Machine-learning estimates, not calculations

cubic PdCu3(100)/monoclinic CoGe(100) interface by ML-estimated r2SCAN+rVV10 -> work of interfacial separation 2.98 J/m^2
monoclinic Pd7Se2(10-1)/cubic LaRu2(100) interface by ML-estimated r2SCAN+rVV10 -> work of interfacial separation 3.5 J/m^2
cubic MgPd(110)/cubic CeO2(110) interface by ML-estimated r2SCAN+rVV10 (remark: this method failed a lab check: work of separation) -> work of interfacial separation 1.42 J/m^2
Pm-3m TiRe(110) on P-4m2 Ga2AsP(112) [zincblende (110)] by ML-estimated r2SCAN+rVV10 (remark: this method failed a lab check: work of separation) -> work of interfacial separation 3.27 J/m^2
hexagonal TiB2(0001)/γ-AgI(111)A interface by ML-estimated r2SCAN+rVV10 (remark: this method failed a lab check: work of separation) -> work of interfacial separation 2.02 J/m^2
antifluorite Rh2P(100)/sulvanite-type Cu3VSe4(100) interface by ML-estimated r2SCAN+rVV10 (remark: this method failed a lab check: work of separation) -> work of interfacial separation 2.06 J/m^2
cubic NbO(100)/tetragonal CaHCl(001) interface by ML-estimated r2SCAN+rVV10 (remark: this method failed a lab check: work of separation) -> work of interfacial separation 0.48 J/m^2
hexagonal Re(10-10)/cubic MgAg(111) interface by ML-estimated r2SCAN+rVV10 -> work of interfacial separation 2.89 J/m^2
P63/mcm Hf5Si3(10-11) on P63/mcm Hf5Ge3(10-11) by ML-estimated r2SCAN+rVV10 -> work of interfacial separation 3.66 J/m^2
β-TeO3(0001)/SiO2(101) [P4_12_12] interface by ML-estimated r2SCAN+rVV10 -> work of interfacial separation 2.51 J/m^2
Sr(001)/ZrO2(100) (polar orthorhombic hafnia structure) by ML-estimated r2SCAN+rVV10 (remark: this method failed a lab check: a work of adhesion's change between two substrates) -> work of separation (WoS) 1.39 J/m^2
rutile IrO2(101)/cubic Ge(111) interface by ML-estimated r2SCAN+rVV10 (remark: this method failed a lab check: work of separation) -> work of interfacial separation 2.09 J/m^2
cubic BaMoO3(111)/tetragonal MnGa(001) interface by ML-estimated r2SCAN+rVV10 -> work of interfacial separation 2.52 J/m^2
orthorhombic InS(010)/trigonal TiS2(0001) interface by ML-estimated r2SCAN+rVV10 -> work of interfacial separation 0.23 J/m^2
cubic MgPd(100)/monoclinic Ga2S3(010) interface by ML-estimated r2SCAN+rVV10 (remark: this method failed a lab check: work of separation) -> work of interfacial separation 1.31 J/m^2
hexagonal BaAgSb(10-12)/tetragonal K2PtCl4(111) interface by ML-estimated r2SCAN+rVV10 -> work of interfacial separation 0.57 J/m^2